Estimates for ideal, clean interfaces

Ti2O3(0001)/YNi2(111) junction by ML-r²SCAN+rVV10 => separation work 3.28 J m-2
I41md NbAs(001) on Fm-3m AgCl(100) by ML-r²SCAN+rVV10 (remark: this method failed a lab check: work of separation) => separation work 1.96 J m-2
AuZn(111)/Bi(0001) junction by ML-r²SCAN+rVV10 => separation work 1 J m-2
film of Al(001) on Ni2B(101) by ML-r²SCAN+rVV10 (remark: this method has passed no lab check, and failed one on pairs that react) => ideal work of separation (W_sep) 4.04 J m-2
ScNiSb(110)/CuAlTe2(110) junction by ML-r²SCAN+rVV10 => separation work 1.74 J m-2
RhSi(110)/PtAl(100) junction by ML-r²SCAN+rVV10 => separation work 2.71 J m-2
Ag(100)/LaNi2(110) junction by ML-r²SCAN+rVV10 => separation work 2.32 J m-2
CuAu3(110)/Na(111) junction by ML-r²SCAN+rVV10 => separation work 1.87 J m-2
I-42m Cu2ZnGeSe4(101) on F-43m GaSb(110) by ML-r²SCAN+rVV10 => separation work 0.79 J m-2
P-6m2 MoP(10-11) on Im-3m Nb(100) by ML-r²SCAN+rVV10 => separation work 4.29 J m-2
BP(110)/AgInO2(11-20) junction by ML-r²SCAN+rVV10 => separation work 1.74 J m-2
Re(10-10)/hexagonal NbN(10-11) junction by ML-r²SCAN+rVV10 => separation work 4.62 J m-2
YOF(0001)/InI(010) junction by ML-r²SCAN+rVV10 => separation work 0.27 J m-2
TbZn(111)/KInTe2(100) junction by ML-r²SCAN+rVV10 (remark: this method failed a lab check: work of separation) => separation work 1.82 J m-2
MoC(11-20)/GeSb2Te4(0001) junction by ML-r²SCAN+rVV10 (remark: this method failed a lab check: work of separation) => separation work 1.24 J m-2
tetragonal YSi2(101)/CuAl2(101) junction by ML-r²SCAN+rVV10 => separation work 1.98 J m-2
Pt(110)/Ge4As2Te7(0001) junction by ML-r²SCAN+rVV10 (remark: this method failed a lab check: work of separation) => separation work 2.17 J m-2
IrGe(011)/CoAl(100) junction by ML-r²SCAN+rVV10 => separation work 4.21 J m-2
Ti(0001)/Fe3C(010) junction by ML-r²SCAN+rVV10 => separation work 4.7 J m-2
Pt(100)/TiGa3(112) junction by ML-r²SCAN+rVV10 => separation work 4.48 J m-2
Te(10-10)/RbErS2(10-14) junction by ML-r²SCAN+rVV10 => separation work 0.36 J m-2
V(110)/TeO3(01-12) junction by ML-r²SCAN+rVV10 (remark: this method failed a lab check: work of separation) => separation work 8.98 J m-2
YbHg(110)/Ti5Si3(10-10) junction by ML-r²SCAN+rVV10 => separation work 2.59 J m-2
AuSn4(010)/Te2SO7(010) junction by ML-r²SCAN+rVV10 (remark: this method failed a lab check: work of separation) => separation work 0.22 J m-2